Machine-learning estimates, not calculations

According to ML-HSE06, a pair made of a substitutional Nb impurity at the Si site and a substitutional Al impurity at the Si site (Nb(Si)–Al(Si)) in zinc-blende SiGe (an ordered alloy) has a binding energy of the complex for (Al(Si)–Nb(Si))⁻ from Al(Si)⁻ + Nb(Si)⁰ (positive means attraction) of 0.06 eV.
At the ML-HSE06 level, a pair made of K in an interstitial position and a substitutional Mo impurity at the Al site (K(i)–Mo(Al)) in α-aluminum(III) oxide (space group R-3c, rhombohedral) shows a binding energy of the complex for (Mo(Al)–K(i))³⁻ from Mo(Al)²⁻ + K(i)⁻ (positive means attraction) of 1.51 eV.